Estimates, from a fitted model

Table. ML-estimated bandgap [eV].
CeAsH5CO7 | 3.90
Er1.46Mn0.54O3 | 1.91
Se0.95Te0.05 | 1.71
cubic Cs2Pb0.99Ga0.01I5.99 (space group Fm-3m, No. 225) | 1.52
Ca3Cr0.94In0.06N3 | 0.96
Hf1.5Ti0.5S3Se | 0.87
B2Pb5S2I2O19 | 3.87
Bi1.71Sb0.29YO4Cl | 2.30
Cs0.85Rb0.15Lu7Se11 | 1.74
EuNd1.98Y0.02S4 | 1.69
Cd0.7Ca0.3F2 (space group Fm-3m) | 7.50
rhombohedral CdClTe3 (space group R-3, No. 148) | 1.50
BeCa1.3Fe0.7Si2O7 | 3.64
Zn0.99Ag0.01Se | 2.65
Tl0.32In0.8Sn0.68Se2 (space group I4/mcm) | 1.17
Y3InS6 | 2.25